Estimated by a model fitted to DFT

I4/mcm V5Si3(100) on P42/ncm AuBr(001) by ML-estimated r2SCAN+rVV10 (remark: this method failed a lab check: work of separation) => work of interfacial separation 2 J m-2
cubic C(111)/CsS(010) by ML-estimated r2SCAN+rVV10 => work of interfacial separation 1 J m-2
La2Zr2O7(110)/LiBr(110) by ML-estimated r2SCAN+rVV10 => work of interfacial separation 0.6 J m-2
Tl(10-10)/ScAs(100) by ML-estimated r2SCAN+rVV10 => work of interfacial separation 0.8 J m-2